# Properties predicted by machine learning for real and hypothetical materials

Crystal & Space group & Functional & Estimated band gap [eV] \\
\hline
Li2GaGeO3N & Pmn21 & ML-HSE06 & 4.33 \\
Sr29Y2O32 & C2/m, No. 12 & ML-HSE06 & 4.84 \\
orthorhombic perovskite GdRhO3 & - & ML-HSE06 & 2.47 \\
K2GaNb2N5 & P3m1, No. 156 & ML-HSE06 & 1.67 \\
Hg8Cd7CO16 & C2/m, No. 12 & ML-HSE06 & 1.41 \\
Si2N3H6 & Fd-3m, No. 227 & ML-HSE06 & 4.83 \\
AgBiSCl2 & Cmcm & ML-HSE06 & 2.01 \\
AgSn6Ge24MoTe32 & Cm, No. 8 & ML-HSE06 & 0.14 \\